Values estimated by a neural network.

Calculations on La5O10S2Cl3 (space group C2/m, No. 12) with ML-r²SCAN yield a formation enthalpy of -3.0 eV atom⁻¹. Calculations on I4/mcm Nb5Ge3(110) on P3121 AlAsO4(01-12), fit 2 with ML-r²SCAN+rVV10 (remark: this method failed a lab check) yield an ideal work of separation (W_sep) of 3.0 J m⁻². Calculations on Ti18Ge2SbC15(10-10) (space group P-3m1, No. 164) with ML-r²SCAN yield an electron work function of 3.9 eV. With ML-r²SCAN+rVV10, we obtain for silver-tellurium-sulfur glass (52 at.% Ag, 21 at.% Te and 27 at.% S) (remark: a learned potential made the glass) a formation energy per atom of 0.0 eV atom⁻¹.